Surrogate-model predictions

1. 3C-SiC, vacancy-assisted As on C sites (with V_C) in charge state -2: ML-predicted r2SCAN hopping barrier for long-range diffusion 3.85 eV